A machine-learned model estimated all of the following values to approximate the stated functional; they are not calculations or measurements. Some random noise has been added.

Method: ML-estimated DFT (r2SCAN); property: relaxed film-substrate work of separation; structure: the W(110)/NbN(110) boundary decorated with 0.83 ML of H (remark: not checked against measurements); value: 2.3 J/m².
This section concerns P on Ge's site next to Sb on Ge's site in zinc-blende SiGe (F-43m, an ordered alloy), whose pair binding energy (neutral defects, > 0 is attractive) in ML-estimated hybrid DFT (HSE06) is about 0.7 eV.
For the relaxed film-substrate work of separation of Cd(0001) bonded to LiTaO₃(11-20) with 1.1e15 Cr atoms per square centimetre in between (remark: this method failed a lab check: a work of adhesion's change between two substrates), ML-estimated r2SCAN+rVV10 yields about 1.1 J/m².
For an extra Ni atom between lattice sites attached to a vacancy decorated with one Mg on adjacent substitutional sites in diamond-cubic Ge (Fd-3m) (remark: all defects neutral), ML-estimated hybrid DFT (HSE06) gives the interstitial trapping energy as 2.0 eV.
For the Ni₂Ge (Co2Si type)/Ge(100) heterointerface hosting an interstitial F atom (remark: an idealized interface), we find the ML-estimated DFT (r2SCAN) solute segregation energy (energy with the dopant at its preferred interface site less that with it in the semiconductor) to be -1.28 eV.
